# Properties predicted by machine learning (not calculations)

* monolayer WSe2 on AuAl2(111): ML-r2SCAN+rVV10 work of separation without relaxation 0.5 J/m^2
* monolayer PtS2 on Mg(0001): ML-r2SCAN+rVV10 work of separation without relaxation 2.0 J/m^2
* single-layer platinum ditelluride on a ruthenium (11-20) electrode: ML-r2SCAN+rVV10 work of separation without relaxation 3.2 J/m^2
* single-layer platinum diselenide on an iron (110) electrode: ML-r2SCAN+rVV10 work of separation without relaxation 1.8 J/m^2
* single-layer WSi2N4 on a niobium carbide (100) electrode: ML-r2SCAN+rVV10 work of separation without relaxation 0.4 J/m^2
* monolayer WSe2 on Rh(111): ML-r2SCAN+rVV10 work of separation without relaxation 1.3 J/m^2
* single-layer molybdenum ditelluride on a silver (111) electrode: ML-r2SCAN+rVV10 work of separation without relaxation 0.8 J/m^2
* single-layer tin monoxide on a titanium diselenide electrode: ML-r2SCAN+rVV10 work of separation without relaxation 0.2 J/m^2
* monolayer WSSe (S side down) on Os(0001): ML-r2SCAN+rVV10 work of separation without relaxation 1.4 J/m^2
* single-layer tungsten diselenide on an iron (110) electrode: ML-r2SCAN+rVV10 work of separation without relaxation 1.2 J/m^2
* single-layer gallium selenide on a Ti2CCl2 electrode: ML-r2SCAN+rVV10 work of separation without relaxation 0.2 J/m^2
* single-layer hafnium disulfide on a nickel disilicide (110) electrode: ML-r2SCAN+rVV10 work of separation without relaxation 0.4 J/m^2
* monolayer SnSe2 on Td-WTe2: ML-r2SCAN+rVV10 work of separation without relaxation 0.3 J/m^2
* single-layer molybdenum ditelluride on a 1T-TaSe2 electrode: ML-r2SCAN+rVV10 work of separation without relaxation 0.3 J/m^2
* single-layer gallium telluride on a lead (100) electrode: ML-r2SCAN+rVV10 work of separation without relaxation 0.3 J/m^2
* single-layer gallium(II) sulfide on a nickel disilicide (110) electrode: ML-r2SCAN+rVV10 work of separation without relaxation 0.3 J/m^2
* single-layer germanium monosulfide on a ruthenium (0001) electrode: ML-r2SCAN+rVV10 work of separation without relaxation 2.5 J/m^2
* monolayer WS2 on Ta2Se: ML-r2SCAN+rVV10 work of separation without relaxation 0.3 J/m^2
* single-layer WSSe (S side down) on a Ti2CCl2 electrode: ML-r2SCAN+rVV10 work of separation without relaxation 0.3 J/m^2
* monolayer ZrNCl on WSi2(110): ML-r2SCAN+rVV10 work of separation without relaxation 0.4 J/m^2
* monolayer WSe2 on Cu(111): ML-r2SCAN+rVV10 work of separation without relaxation 0.8 J/m^2
* monolayer MoS2 on Zn(10-10): ML-r2SCAN+rVV10 work of separation without relaxation 0.4 J/m^2
* monolayer BiOBr on Ir(111): ML-r2SCAN+rVV10 work of separation without relaxation 0.4 J/m^2
* single-layer gallium telluride on a cobalt disilicide (111) electrode: ML-r2SCAN+rVV10 work of separation without relaxation 0.3 J/m^2